Machine-learning estimates, not calculations

Within estimated HSE06, a single F atom replacing C directly beside Cl substituting for C in 4H-SiC (P63mc) (remark: shallow levels aren't counted) is found to have a +2/+1 level relative to the VBM of 2.2 eV. Fe at an interstitial site next to a single Zr atom replacing In in bixbyite In2O3 was studied in ML-predicted HSE06 (remark: shallow levels aren't counted), where its ε(+2/+1) above the valence band maximum equals 2.14 eV. Within ML-HSE06, a complex of Sn substituting for Si and an O vacancy in α-quartz SiO2 (remark: shallow levels aren't counted) is found to have a thermodynamic charge transition level (-1/-2) from the valence band of 7.49 eV. A nearest-neighbor pair of a missing Cu atom and a P atom occupying an O site in cuprite Cu2O was studied in ML-estimated HSE06 (remark: shallow levels aren't counted), where its position of the +2/0 level above the VBM equals 0.5 eV.